A fitted model's guesses for real and hypothetical materials (not simulated directly).

Zn$_{2}$In$_{2}$S$_{5}$ in bilayer form | ML-r2SCAN+rVV10 (remark: this method failed a lab check) | work of separation 0.521 J/m^2
amorphous Si91Mg9 oxynitride with 15% N | ML-DFT-r2SCAN (remark: a learned potential made the glass) | E$_{form}$ -2.57 eV/atom
1L-ZrSe$_{3}$ in contact with NiAl(110) | ML-r2SCAN+rVV10 | ideal work of separation (unrelaxed) 1.27 J/m^2
germanium(IV) oxide (GeO$_{2}$) (Pnnm), (101)-oriented surface, from the bulk band edges | ML-DFT-HSE06 | ionization potential 9.26 eV